Task: estimate the ML-r²SCAN result for the Li5Mn2AlF12(112) surface (P-1).
Answer: VBM depth below vacuum 5.15 eV